triclinic Cs₃CeNpSn₃Br₁₂ [P1, no. 1] by ML-r²SCAN+rVV10 and HSE06 => static dielectric constant 13.4
orthorhombic Mg₆Zn₄Se₅O₅ [Cmce, no. 64] by ML-r²SCAN+rVV10 => formation energy -1.84 eV/atom
rhombohedral AuSb(TeO₄)₂ [R3̄, no. 148] by ML-r2SCAN meta-GGA => hole mass 4.4 m_e
Sn₀.₄₅Zn₀.₃Zr₀.₂₅O₁.₇ glass by ML-r²SCAN+rVV10 (remark: a learned potential made the glass) => formation energy -2.23 eV/atom
(010) monoclinic Cu₂GaTe₃ surface [Cc, no. 9] by ML-r²SCAN+rVV10 => work function 5.17 eV
orthorhombic Ag₃VTe₂Se₂ [Cmm2, no. 35] by ML-r²SCAN and r²SCAN+rVV10 => static dielectric constant 7.9
amorphous In47Zn44Ti9 oxide by ML-r²SCAN+rVV10 (remark: a learned potential made the glass) => formation energy -1.86 eV/atom
a-SiO₂/(Ho,Be)O_x/a-HfO₂ (Ho:Be = 75:25 in the interlayer) by ML-r2SCAN meta-GGA (remark: a learned potential made the glass; this method failed a lab check; the HfO2 is largely crystalline) => threshold shift -0.279 V
cubic YB₁₂(110)/hexagonal V₂AlC(0001) by ML-r²SCAN+rVV10 (remark: this method failed a lab check) => work of separation 5.67 J/m²
Rh₂Sn/Si(001) Schottky junction, with segregated Ge by ML-r2SCAN meta-GGA => interface energy -0.57 J/m²
monoclinic InAlF₄ [C2/m, no. 12] by ML-r²SCAN+rVV10 => electron effective mass 0.68 m_e
monoclinic InAlO₃ [C2/m, no. 12], single Al ↔ In site swap, charge: 0 by ML-r2SCAN meta-GGA => energy to exchange two nearby atoms 0.56 eV
trigonal CaZn₂P₂ [P3̄m1, no. 164] by ML-r2SCAN meta-GGA => electronic permittivity 9.6
Pnna GeAsSe(001) on Fm-3m Li2S(110) by ML-r²SCAN+rVV10 with HSE06 band edges => valence offset (film less substrate) -0.06 eV
SrAlF5 [P212121], Pd on Al's site by ML-r²SCAN with HSE06 band edges (remark: further charges may be stable) => transition level above valence band (0/-1) 5.28 eV
monoclinic Ni₂AlNbO₆ [P2₁/c, no. 14], neutral O vacancy, O-rich by ML-r2SCAN meta-GGA => formation energy 5.46 eV
monoclinic Ba₃PO₂N₂H [Pc, no. 7] by ML-r²SCAN+U, with HSE06's ε∞ => static dielectric constant 18.1
monoclinic Mg₃Zn₄PbAu₁₂ [P2₁/m, no. 11] by ML-r2SCAN meta-GGA => shear modulus 23.1 GPa
tetragonal BaAcCoNiC₄ [P4₁, no. 76] by ML-r²SCAN+rVV10, quasi-harmonic to first order => mean linear thermal expansion at 300 K by r2SCAN 8.3 10⁻⁶/K
(112) tetragonal BaCuP₂ surface [P4/nmm, no. 129] by ML-r2SCAN meta-GGA => work function 3.42 eV
trigonal La₃MnFe₅O₁₄ [P321, no. 150] by ML-r²SCAN+U (remark: without LO-TO splitting) => highest zone-center phonon 732 cm-1
(112) tetragonal Ba₃LaTi₆Sb₈Au₂ surface [I4/mmm, no. 139] by an ML model of the study of adsorption in HSE06+D4 (starting from r²SCAN's structures) => adsorption energy of C by HSE06+D4 2.38 eV
tetragonal Ni₈Be₈H [P4/mmm, no. 123] by ML-r2SCAN meta-GGA => shear modulus 117 GPa
tetragonal Ba₂Mn₂OSe₂F₂ [I4/mmm, no. 139], vacancy-mediated Ba self-diffusion, ion charge: 2, path: the easiest by ML-HSE06 on a learned potential's paths => migration barrier 1.65 eV